ML estimates for materials that may not exist.

We ran ML-RPBE on HfAg$_{4}$Pd$_{2}$ (211) (space group #136) and found that its RPBE-calculated hydrogen adsorption energy ΔE_H* is -0.22 eV.

We ran ML-r2SCAN on ZrTiO$_{2}$ (10$\bar{1}$4) (space group #166) and found that its ΔE_O* (r2SCAN) is -2.64 eV.

We ran ML-RPBE on LaAlAs (10$\bar{1}$2) (space group #194) and found that its RPBE-calculated oxygen adsorption energy ΔE_O* is -2.22 eV.

When the (100) surface of LaZr3N4 (space group I4/mmm) is calculated with ML-r2SCAN, the ΔE_F* (r2SCAN) is -2.83 eV.

When Ta$_{5}$CaRu$_{6}$ (123) (space group #71) is calculated with ML-r2SCAN, the ΔE_H* (r2SCAN) is -1.00 eV.

We ran ML-RPBE on Mn$_{5}$AgTi$_{3}$In (001) (space group #12) and found that its ΔE$_{ads}$(CO) at the RPBE level is -1.12 eV.

We ran an ML model of the study of adsorption in HSE06+D4 (starting from r2SCAN's structures) on LaPt$_{2}$Si$_{2}$ (001) (space group #14) and found that its ΔE$_{ads}$(OH) at the HSE06-D4 level is -1.57 eV.

We ran ML-RPBE on Ta$_{6}$Rh$_{5}$Pd (001) (space group #71) and found that its RPBE-calculated carbon adsorption energy ΔE_C* is 1.28 eV.

We ran an ML model of the study of adsorption in HSE06 (starting from r2SCAN's structures) on FeP$_{4}$Pd$_{3}$W$_{2}$ (31$\bar{4}$2) (space group #155) and found that its adsorption energy E$_{ads}$ of H at the HSE06 level is -0.71 eV.

We ran an ML model of the study of adsorption in HSE06 (starting from r2SCAN's structures) on SrInAlO$_{4}$ (103) (space group #62) and found that its CO adsorption energy (HSE06) is -0.67 eV.

We ran ML-RPBE on TiNb$_{2}$Zn$_{6}$ (0001) (space group #191) and found that its RPBE-calculated carbon adsorption energy ΔE_C* is 1.63 eV.

We ran ML-RPBE on the (0001) surface of Sc2GaTe4 (space group R-3m) and found that its ΔE$_{ads}$(CO) at the RPBE level is 0.00 eV.

When Mo$_{3}$Fe$_{3}$N (100) (space group #227) is calculated with ML-RPBE, the ΔE$_{ads}$(OH) at the RPBE level is -1.21 eV.

We ran an ML model of the study of adsorption in HSE06+D4 (starting from r2SCAN's structures) on Hf$_{4}$NiGa (211) (space group #124) and found that its ΔE$_{ads}$(H$_{2}$O) at the HSE06-D4 level is -1.27 eV.

We ran an ML model of the study of adsorption in HSE06 (starting from r2SCAN's structures) on a (001)-oriented surface of KFeCl$_{4}$ (potassium tetrachloroferrate(III)) (space group #123) and found that its adsorption energy E$_{ads}$ of H at the HSE06 level is 0.51 eV.

We ran an ML model of the study of adsorption in HSE06+D4 (starting from r2SCAN's structures) on YSbO$_{3}$ (101) (space group #25) and found that its energy of adsorption of oxygen from D4-corrected HSE06 is 1.98 eV.

When a (103)-oriented surface of MgTiCo₂ intermetallic (space group P4/mmm, no. 123) is calculated with ML-BEEF-vdW, on RPBE's structures, the N adsorption energy (BEEF-vdW) is -1.76 eV.

When CsYbNb$_{4}$P$_{4}$ (010) (space group #65) is calculated with ML-RPBE, the RPBE-calculated hydrogen adsorption energy ΔE_H* is 0.12 eV.

We ran ML-RPBE on Ba$_{4}$AuZn$_{3}$ (001) (space group #25) and found that its RPBE-calculated sulfur adsorption energy ΔE_S* is -2.52 eV.

We ran ML-r2SCAN on the (0001) surface of TbHfN2 (space group R-3m) and found that its CO adsorption energy (r2SCAN) is -2.20 eV.

We ran ML-RPBE on Ni$_{7}$RuO$_{16}$ (0001) (space group #164) and found that its ΔE$_{ads}$(OH) at the RPBE level is 1.91 eV.

When Li$_{4}$LaSb (111) (space group #63) is calculated with ML-r2SCAN, the ΔE_O* (r2SCAN) is -3.12 eV.

When Ni$_{7}$RhSi$_{8}$ (101) (space group #2) is calculated with ML-r2SCAN, the ΔE_H* (r2SCAN) is -0.58 eV.

When Ni$_{12}$Cu$_{6}$TaSb$_{12}$ (011) (space group #2) is calculated with ML-RPBE, the RPBE-calculated carbon adsorption energy ΔE_C* is 3.02 eV.